Output of a DFT surrogate for possibly hypothetical materials (not calculations)

Calculations on Rb₂KAlF₆ in P2₁/c with ML-r2SCAN yield an average electron effective mass of 0.52 m0.

Calculations on Ga8Bi8TeSe7 in P312 with ML-r2SCAN+rVV10, without spin-orbit coupling, over all directions yield an average electron effective mass of 0.163 m0.

Calculations on Mg₆CoMnO₈ in P4/mmm with ML-r2SCAN+U yield an average electron effective mass of 14.2 m0.

With ML-r2SCAN, we obtain for Sr₅GeP₂ in P2₁/c an average electron effective mass of 0.37 m0.

Calculations on SbON in P6₃22 with ML-r2SCAN yield an average electron effective mass of 0.38 m0.

With ML-HSE06 with spin-orbit coupling where it matters, over all directions, we obtain for Al₃Si₂BiSb₂S₅ in Cc an average electron effective mass of 0.43 m0.

Calculations on Ca₈Y₄CuW₃O₂₄ in I4/mmm with ML-r2SCAN yield an average electron effective mass of 1.96 m0.

With ML-r2SCAN, we obtain for Cd2Np2O7 in C2/c an average electron effective mass of 5.5 m0.

With ML-r2SCAN+U, we obtain for YV₃O₉ in P1̄ an average electron effective mass of 4.9 m0.

Calculations on LaBi₂O₄I in P4/mmm with ML-r2SCAN yield an average electron effective mass of 0.243 m0.

Calculations on AgTl₂US₄ in P2/m with ML-r2SCAN+rVV10 yield an average electron effective mass of 4.3 m0.

Calculations on YGeSbO6 in P312 with ML-r2SCAN yield an average electron effective mass of 0.44 m0.

With ML-r2SCAN+rVV10, we obtain for ordered Cs₀.₅K₀.₅OH in P2₁ an average electron effective mass of 0.44 m0.

With ML-r2SCAN+rVV10, we obtain for CdAlAsSe in Pnma an average electron effective mass of 0.145 m0.

With ML-r2SCAN, we obtain for FrK₂AlAs₂O₅ in C2/c an average electron effective mass of 1.53 m0.

Calculations on Ba₃Ca₃ZnTe₇ in Pbam with ML-r2SCAN+rVV10 yield an average electron effective mass of 0.43 m0.